# Neural-network predictions for possibly hypothetical materials (not calculations)

With ML-r2SCAN, from the Fermi surface, we obtain for AuY₆Se₂S₃ in No. 12 a mean intraband plasma frequency of 2.72 eV.
Calculations on AlMn₂PdSc₄ in No. 166 with ML-r²SCAN yield a plasma energy of 3.37 eV.
Calculations on GaPt₇Si₂ in No. 139 with ML-r²SCAN yield a plasma energy of 4.42 eV.
With ML-r²SCAN, we obtain for AlZnPt₆Sr₂ in No. 12 a plasma energy of 3.24 eV.
Calculations on Ga₄Ta₂Hf in No. 139 with ML-r²SCAN yield a plasma energy of 2.73 eV.
Calculations on Ca4RhGe in C2/c with ML-r²SCAN yield a plasma energy of 2.19 eV.
Calculations on NbNi₆As in No. 200 with ML-r²SCAN yield a plasma energy of 2.57 eV.
Calculations on IrFeCaC₂ in No. 8 with ML-r²SCAN yield a plasma energy of 2.23 eV.
With ML-r²SCAN, we obtain for Au₂Pt₂Ca₅ in No. 64 a plasma energy of 2.59 eV.
With ML-r²SCAN, we obtain for CaScZn3 in P321 a plasma energy of 2.94 eV.
With ML-r²SCAN, we obtain for LiZr3Al16Cu2Ru15 in R-3m a plasma energy of 3.24 eV.
Calculations on CaGeB₃Pd₆ in No. 187 with ML-r²SCAN yield a plasma energy of 3.82 eV.
Calculations on CoNiB3 in Cmcm with ML-r²SCAN yield a plasma energy of 3.50 eV.
Calculations on Ir₂Y in No. 227 with ML-r²SCAN yield a plasma energy of 2.54 eV.
With ML-r²SCAN, we obtain for K₃Al₅Si₄Te₄Au₅ in No. 12 a plasma energy of 2.67 eV.
With ML-r²SCAN, we obtain for SnBi₅PPt in No. 115 a plasma energy of 3.74 eV.